Machine-learning estimates for materials that may not exist (not first-principles results)

ML-HSE run on BaAu₂O₄ in I4₁/a, C_O (remark: further charges may be stable) finished: E(0/-1) - E_VBM = 2.3 eV
ML-r²SCAN with HSE06 band edges run on SnSb₂O₇ in C2/c, W_Sb (remark: further charges may be stable) finished: E(0/-1) - E_VBM = 3.1 eV
ML-HSE run on Bi₂Sn₂Te₅ in P-3m1, v_Bi (remark: further charges may be stable) finished: E(0/-1) - E_VBM = 0.0 eV
ML-r²SCAN with HSE06 band edges run on La₃Cu₃Sb₄ in I-43d, v_Cu (remark: further charges may be stable) finished: E(0/-1) - E_VBM = 0.0 eV